crystalline V3ScN4 on amorphous Al2O3
functional: ML-DFT (r2SCAN)
remark: a learned potential made the glass; this method failed a lab check
effective work function: 3.69 eV

orthorhombic BNbSi [Pnma]
functional: ML-DFT-PBEsol
bulk modulus: 226 GPa

tetragonal Al₇Ba₂Mg₆Ni₃Si₃ [P4/n]
functional: ML-DFT (r2SCAN)
predicted band gap: 0.00 eV

rhombohedral Al₄GeO₇ [R3̄]
functional: ML-hybrid DFT (HSE06)
energy of formation: -2.73 eV per atom